# Surrogate-model predictions (not calculations)

Calculations on Pd<sub>2</sub>RuV (space group P4/mmm, tetragonal) with ML-DFT (r2SCAN) yield a Poisson ratio of 0.28.
Calculations on ordered In<sub>0.75</sub>Ga<sub>0.25</sub>P (space group P222, orthorhombic) with ML-DFT (r2SCAN) yield a Poisson ratio of 0.27.
With ML-DFT (r2SCAN), we obtain for hexagonal Y3MnAl3Ge2 (space group #189) a Poisson ratio of 0.20.
Calculations on Na2MgGaF7 (space group Amm2) with ML-DFT (r2SCAN) yield a Poisson ratio of 0.27.
With ML-DFT (r2SCAN), we obtain for TlK<sub>3</sub>Cs<sub>2</sub>O<sub>4</sub> (space group P2<sub>1</sub>/c, monoclinic) a Poisson ratio of 0.33.
Calculations on Ga<sub>2</sub>Fe<sub>3</sub>Sr (space group P6/mmm, hexagonal) with ML-DFT (r2SCAN) yield a Poisson ratio of 0.24.
With ML-DFT (r2SCAN), we obtain for Pd<sub>4</sub>AlBa (space group P3m1, trigonal) a Poisson ratio of 0.34.
Calculations on V<sub>3</sub>Mn<sub>3</sub>H<sub>7</sub>BrO<sub>3</sub> (space group P3m1, trigonal) with ML-r2SCAN+rVV10 yield a Poisson ratio of 0.32.
With ML-r2SCAN+U, we obtain for RhNiCaO<sub>4</sub> (space group C2/c, monoclinic) a Poisson ratio of 0.35.
Calculations on TaCoPbO5 (space group R3m) with ML-r2SCAN+U yield a Poisson ratio of 0.30.
Calculations on Pd<sub>4</sub>Cr (space group I4/m, tetragonal) with ML-DFT (r2SCAN) yield a Poisson ratio of 0.34.
Calculations on W3SiN4 (space group Pm-3m) with ML-DFT (r2SCAN) yield a Poisson ratio of 0.35.
With ML-DFT (r2SCAN), we obtain for Zn<sub>3</sub>BaGe<sub>2</sub> (space group C2/m, monoclinic) a Poisson ratio of 0.26.
With ML-DFT (r2SCAN), we obtain for ScY<sub>3</sub>S<sub>4</sub> (space group Cmmm, orthorhombic) a Poisson ratio of 0.29.
Calculations on Sr13Ta14O42 (space group P-1) with ML-DFT (r2SCAN) yield a Poisson ratio of 0.29.
Calculations on RbUNbO6 (space group Imma) with ML-DFT (r2SCAN) yield a Poisson ratio of 0.27.
Calculations on ordered Dy<sub>6</sub>P<sub>2</sub>Se<sub>1.5</sub>S<sub>1.5</sub> (space group C2/m, monoclinic) with ML-DFT (r2SCAN) yield a Poisson ratio of 0.24.
With ML-DFT (r2SCAN), we obtain for Pd<sub>2</sub>Lu<sub>5</sub>As (space group I4/mcm, tetragonal) a Poisson ratio of 0.33.
With ML-DFT (r2SCAN), we obtain for Ta<sub>8</sub>Ca<sub>20</sub>O<sub>39</sub> (space group C2, monoclinic) a Poisson ratio of 0.28.
With ML-DFT (r2SCAN), we obtain for PdCo<sub>3</sub>V<sub>2</sub> (space group Pmm2, orthorhombic) a Poisson ratio of 0.32.
With ML-DFT (r2SCAN), we obtain for Cu<sub>6</sub>GeO<sub>8</sub>Se (space group P-4, tetragonal) a Poisson ratio of 0.37.
Calculations on Zn<sub>2</sub>Ni<sub>9</sub>Sb (space group P4/mmm, tetragonal) with ML-DFT (r2SCAN) yield a Poisson ratio of 0.31.
With ML-r2SCAN+rVV10, we obtain for C<sub>6</sub>H<sub>2</sub>O<sub>2</sub>Cl<sub>4</sub> (space group P2<sub>1</sub>/c, monoclinic) a Poisson ratio of 0.29.
With ML-DFT (r2SCAN), we obtain for Sc<sub>6</sub>AlSi<sub>3</sub>NiP<sub>5</sub> (space group P-62m, hexagonal) a Poisson ratio of 0.24.